# Surrogate-model predictions for materials that may not exist

Within ML-r2SCAN, a dilute Cr impurity in Sn (space group I4/mmm) is found to have a solution energy E_sol (elemental solute reference) of 0.94 eV.

A dilute Sr solute in Ta (space group Im-3m) was studied in ML-r2SCAN, where its solution energy E_sol (elemental solute reference) equals 4.22 eV.

Within ML-r2SCAN, a dilute Fe impurity in β-Hf is found to have a solution energy E_sol (elemental solute reference) of 0.79 eV.

A dilute Sc solute in Cu (space group Fm-3m) was studied in ML-r2SCAN, where its solution energy E_sol (elemental solute reference) equals 0.03 eV.

Within ML-r2SCAN, a dilute Ni impurity in fcc Pt is found to have a solution energy E_sol (elemental solute reference) of -0.39 eV.

A dilute Mn impurity in Bi (space group R-3m) was studied in ML-r2SCAN+rVV10, where its solution energy E_sol (elemental solute reference) equals 1.04 eV.

A dilute Al solute in Mo (space group Im-3m) was studied in ML-r2SCAN, where its solution energy E_sol (elemental solute reference) equals -0.65 eV.

Within ML-r2SCAN, a dilute Sn impurity in fcc Os is found to have a solution energy E_sol (elemental solute reference) of 1.73 eV.

A dilute Mn impurity in body-centered cubic W was studied in ML-r2SCAN, where its solution energy E_sol (elemental solute reference) equals 0.63 eV.

A dilute Ba solute in Au (space group Fm-3m) was studied in ML-r2SCAN, where its solution energy E_sol (elemental solute reference) equals -0.27 eV.

Within ML-r2SCAN, a dilute Zr impurity in Co (space group P6_3/mmc) is found to have a solution energy E_sol (elemental solute reference) of 0.28 eV.

A dilute Sc impurity in Ti (space group P6_3/mmc) was studied in ML-r2SCAN, where its solution energy E_sol (elemental solute reference) equals 0.44 eV.

A dilute Ta solute in Ru (space group P63/mmc) was studied in ML-r2SCAN, where its solution energy E_sol (elemental solute reference) equals -0.71 eV.

Within ML-r2SCAN, a dilute Ga impurity in Ca (space group Im-3m) is found to have a solution energy E_sol (elemental solute reference) of -0.30 eV.

Within ML-r2SCAN, a dilute Au impurity in Li (space group I4/mmm) is found to have a solution energy E_sol (elemental solute reference) of -1.45 eV.

Within ML-r2SCAN, a dilute Cu solute in Ag (space group P63/mmc) is found to have a solution energy E_sol (elemental solute reference) of 0.44 eV.

Within ML-r2SCAN, a dilute Y impurity in Al (space group P6_3/mmc) is found to have a solution energy E_sol (elemental solute reference) of -0.69 eV.

A dilute Mn impurity in P (space group R-3m) was studied in ML-r2SCAN+rVV10, where its solution energy E_sol (elemental solute reference) equals 0.17 eV.